Estimated by a model fitted to DFT

When the aluminum-zinc pair ($\mathrm{Al_{Zr}}$–$\mathrm{Zn_{Hf}}$) in monoclinic ZrHfO$_{4}$ (space group Pc, no. 7) (long-range-ordered alloy) is calculated with estimated HSE06, the pair binding energy for $\mathrm{Al_{Zr}}^{0}$ + $\mathrm{Zn_{Hf}}^{-}$ -> ($\mathrm{Al_{Zr}}$-$\mathrm{Zn_{Hf}}$)$^{-}$ (isolated defects minus complex) is 1.11 eV. We ran estimated HSE06 on Mg on Al's site next to Nb on Al's site in wurtzite AlN (space group P63mc) and found that its pair binding energy for p-type limit, E$_{F}$ = E$_{v}$ (isolated defects minus complex) is 0.45 eV.